Estimated by a model fitted to DFT

tetragonal Hf5Te4(110) covered by rhombohedral Ni3Se2(10-11) was studied in ML-predicted r2SCAN+rVV10, where its work of separation equals 1.04 J/m².